compound, space group, theory, result
Sr2Ni3AgSb4, P-4m2, ML-r2SCAN, min. plasma freq. 3.05 eV
Sc3Al3B2Pd3Rh5, Pmmm, ML-r2SCAN, reflectance at a wavelength of 633 nm 51.4 %
CaFeSiN, P4/nmm, ML-r2SCAN, daylight transmittance of a 10 nm film 42.7 %
Na3Dy2TaV2O12, Pnma, ML-r2SCAN+rVV10, D_calc 5.53 g/cc